ML estimates for possibly hypothetical materials.

* ordered Cd₀.₄Zn₀.₆S (R3m): ML-r2SCAN+rVV10 (remark: without LO-TO splitting) ω_max(Γ) 349 cm-1
* film of Ta₃Co on a-SiO₂: ML-r²SCAN (remark: a learned potential made the glass; this method failed a lab check) effective work function of the metal on the dielectric 4.02 eV
* LuN₃O₂P₂ (P2₁/c), (100) surface plane, from the bulk band edges: ML-r²SCAN IP 5.69 eV
* I41/amd Sn(100) on C2/m As2Te3(100): ML-r2SCAN+rVV10 (remark: this method failed a lab check) work of interfacial separation 0.40 J/m2
* Mo2Ga2C (P63/mmc), neutral Ga vacancy, Ga-rich: ML-r²SCAN defect formation enthalpy ΔH_f 1.90 eV
* LaMg3Bi3 (R-3), Sn on Mg's site: ML-r2SCAN+rVV10 with HSE06 band edges (remark: further charges may be stable) (+1/0) donor level above the valence band 0.42 eV
* RhS₄ScSr (P2₁/c): ML-HSE predicted band gap 1.80 eV
* Mg₃Se₈Ta₂ (C2/c), at 300 K: ML-r²SCAN κ_lat without phonon-isotope scattering 1.96 W/m·K
* Bi₂BrDyO₄ (P4/mmm), O_Br center, in the growth that favours it most: ML-r2SCAN with HSE06 band edges (remark: further charges may be stable) defect formation energy at mid-gap 1.37 eV
* Ni₅PdPt₄ (P4/mmm): ML-r²SCAN modulus of rigidity (G) 94 GPa
* amorphous In₀.₃₃S₀.₆₇: ML-r²SCAN (remark: a learned potential made the glass) total dielectric constant (electronic + ionic) 15.0
* amorphous Si₀.₂₈Se₀.₇₂: ML-r2SCAN+D3 (remark: a learned potential made the glass) form. energy -0.33 eV per atom